Machine-learning estimates for real and hypothetical materials.

Crystal	Space group	System	Functional	Remark	Result
In0.0625Ga0.9375As/Hg0.125Cd0.75Mg0.125S on GaAs(001)	-	-	ML-HSE06+SOC	this method failed a lab check	hole barrier from the first layer into the second 1.3 eV
hexagonal K2InTe2I	P63/mmc	-	ML-r2SCAN+rVV10	-	bulk modulus 20 GPa
rhombohedral ordered Rb0.5Na0.5CaCl3	R3	-	ML-HSE06	-	estimated band gap 6.8 eV
KCl (001) (rock salt type)/K (110) interface	-	-	ML-r2SCAN+rVV10	this method failed a lab check	work of separation 0.2 J/m²
tetragonal MgCrPtP2	I-4m2	-	ML-r2SCAN	-	estimated band gap 0.0 eV
monoclinic Na6Al3Ga5Ni3O22	Pm	-	ML-r2SCAN	-	formation energy -2.0 eV/atom
tetragonal DyUO4(112)	I41/amd	-	ML-r2SCAN	4f levels left out	ionization potential 4.3 eV
junction between GaAs0.3125Sb0.6875 and In0.6875Al0.3125P, strained to GaAs (001)	-	-	ML-HSE06+SOC	this method failed a lab check	electron barrier from the first layer into the second 0.1 eV
orthorhombic HfPd5Sb2	Immm	-	ML-r2SCAN	-	formation energy -0.5 eV/atom
triclinic Nb10PPd2O14	P-1	-	ML-r2SCAN	-	bulk modulus 184 GPa
rock-salt NbN (100)/Sc5Si3 (0001)	-	-	ML-r2SCAN+rVV10	this method failed a lab check	work of separation 2.2 J/m²
hexagonal La (0001)/TiAlN2 (001) [rock salt (100)]	-	-	ML-r2SCAN+rVV10	this method failed a lab check	work of separation 1.9 J/m²
TiPt3/O-terminated diamond (001) Schottky junction	-	-	ML-r2SCAN	-	interface energy -2.2 J/m²
rhombohedral Sc3AlFe3Co9(10-11)	R3m	-	ML-r2SCAN	-	surface energy 2.2 J/m2
BaGeAsO6	P-31c	-	ML-HSE06	-	estimated band gap 0.0 eV
amorphous Sn81Ge19 oxide	-	-	ML-r2SCAN with HSE06's shift	a learned potential made the glass; this method failed a lab check	estimated Tauc gap 2.3 eV
Na4LiBr6	Cc	neutral Li vacancy, Li-rich	ML-r2SCAN+rVV10	-	formation energy 4.2 eV
Mg5NiCu4	P4/mmm	-	ML-r2SCAN	-	shear modulus 39 GPa
cubic Li5MgAl3Se8	Pn-3m	-	ML-r2SCAN and r2SCAN+rVV10	-	static dielectric constant 9
Ti2N2O	P-3m1	(0001) surface	ML-r2SCAN+rVV10	-	surface energy 0.7 J/m2
junction between La0.5Y0.5Al0.25Sc0.75O3 and SrHf0.25Ti0.75O3, strained to SrTiO3 (001)	-	-	an ML model of a dielectric-dependent hybrid+SOC	this method failed a lab check	electron barrier from the first layer into the second -2.8 eV
CuSnGaO4	Cmcm	(010) surface, from the bulk band edges	ML-HSE06	-	ionization potential 6.5 eV
monoclinic CaY4S4	C2/m	neutral Y monovacancy, Y-rich conditions	ML-r2SCAN	-	formation energy 1.6 eV
monoclinic ordered Al0.2In0.8As(001)	C2	-	ML-r2SCAN+rVV10	-	surface energy 0.9 J/m2
orthorhombic LaScO3	Pnma	temperature: 300	ML-r2SCAN	-	mean lattice thermal conductivity with one isotope of each element at 300 K by the Boltzmann equation in r2SCAN 5 W/(m K)
monoclinic Pb2CaO2Cl2	C2/m	-	ML-r2SCAN and r2SCAN+rVV10	-	static dielectric constant 14
crystalline Hf3VC4/amorphous ZrO2 interface, interfacial oxygen 7 nm⁻²	-	-	ML-r2SCAN	a learned potential made the glass; this method failed a lab check	effective work function 3.6 eV
hexagonal La3MgAlS7	P63	-	ML-HSEsol	-	electronic permittivity 5.8
In(101) on MgAl2O4(001) (spinel structure)	-	-	ML-r2SCAN+rVV10	this method failed a lab check	work of separation 0.4 J/m²
hexagonal Ba2Se7Al12	P-6	-	ML-r2SCAN	-	formation energy -0.7 eV/atom
triclinic SbTe2F6	P-1	-	ML-HSE06	-	estimated band gap 1.2 eV
monoclinic BaCoNpO5	C2/c	-	ML-r2SCAN+U	-	shear modulus 34 GPa